# Machine-learning estimates for real and hypothetical materials

LaTe (101̄2) (space group #194) | ML-DFT-r2SCAN | specific surface energy: 0.67 J m⁻²
1L-WSe₂ covered by Al₀.₅P₀.₅O₁.₂₂N₀.₅₂ | ML-r2SCAN with hybrid band edges (remark: a learned potential made the glass; this method failed a lab check) | conduction band offset (Al₀.₅P₀.₅O₁.₂₂N₀.₅₂ relative to WSe₂): 1.76 eV